Output of a DFT surrogate (not first-principles results).

When NaFeAlH6 in P312 is calculated with ML-HSE, the predicted band gap is 3.40 eV. We ran ML-HSE on Be7Tc2O11 in P21 and found that its predicted band gap is 3.03 eV. We ran ML-HSE on SrPt₃Rh₄C₁₂ in Im3̄ and found that its predicted band gap is 0.00 eV. When Ca₂Al₂SnBiI₉ in P1̄ is calculated with ML-HSE, the predicted band gap is 1.89 eV. We ran ML-HSE on ZnTeF₆ in R3̄ and found that its predicted band gap is 4.90 eV. We ran ML-HSE on Pr10Sb3Te3 in P-62m (remark: 4f levels left out) and found that its predicted band gap is 0.00 eV. We ran ML-DD-r2SCANH with spin-orbit coupling on KRbZn₂Ni₂I₂O₁₂ in P3̄m1 and found that its predicted band gap is 4.52 eV. When SrBi₂Se₄ in Imma is calculated with ML-GW (G₀W₀@r2SCAN), the predicted band gap is 1.35 eV.